A: Rb3Hf2F11 has an ML-estimated thermal conductivity of 0.020 W/(cm K).
A: rhenium ditelluride (P2_1/c, #14) has an ML-estimated thermal conductivity of 0.074 W/(cm K).